Surrogate-model predictions

- interface between TiAl(101) and rock salt-type TiC(001): surrogate r2SCAN+rVV10 (remark: this method has passed no lab check, and failed one on pairs that react) W_sep 2.89 J/m^2
- D022 NbGa3(112)/hexagonal Ti2GaC(0001) stack: surrogate r2SCAN+rVV10 W_sep 4.01 J/m^2
- C2/m Pt3Si(110) on C2/c Pd5B2(201): surrogate r2SCAN+rVV10 W_sep 3.21 J/m^2
- tetragonal CoPt(100)/hexagonal Hf5Al3N(10-10) stack: surrogate r2SCAN+rVV10 W_sep 4.72 J/m^2
- P63mc BeO(11-20) on F-43m BP(110): surrogate r2SCAN+rVV10 W_sep 0.3 J/m^2
- Pm-3m YZn(100) on P21/m HfSe3(101): surrogate r2SCAN+rVV10 (remark: this method failed a lab check: work of separation) W_sep 3.52 J/m^2
- cubic ScPdSb(110)/TiO2(110) [P42/mnm] stack: surrogate r2SCAN+rVV10 W_sep 1.74 J/m^2
- bcc V(110)/rhombohedral Ba2BiSbO6(10-14) stack: surrogate r2SCAN+rVV10 (remark: this method failed a lab check: work of separation) W_sep 4.09 J/m^2
- rhombohedral Bi2Se3(0001)/trigonal BaMg2Sb2(0001) stack: surrogate r2SCAN+rVV10 W_sep 0.41 J/m^2
- Td-TaIrTe4(001)/orthorhombic Ru2Si(100) stack: surrogate r2SCAN+rVV10 W_sep 1.94 J/m^2
- Fdd2 Y3Ge5(010) on Fm-3m NaBr(100): surrogate r2SCAN+rVV10 (remark: this method failed a lab check: work of separation) W_sep 0.39 J/m^2
- fcc Ag(111)/tetragonal CuAl2(211) stack: surrogate r2SCAN+rVV10 W_sep 2.11 J/m^2
- hexagonal BaAgP(0001)/trigonal La2O2Se(0001) stack: surrogate r2SCAN+rVV10 W_sep 0.35 J/m^2
- Pm-3m LuPd(100) on Fm-3m Pd(100): surrogate r2SCAN+rVV10 W_sep 4.86 J/m^2
- C2/m TaAs2(20-1) on I-42d CdGeAs2(110): surrogate r2SCAN+rVV10 (remark: this method failed a lab check: work of separation) W_sep 1.29 J/m^2
- orthorhombic Cu2SnTe3(121)/hexagonal ScB2(11-20) stack: surrogate r2SCAN+rVV10 W_sep 1.82 J/m^2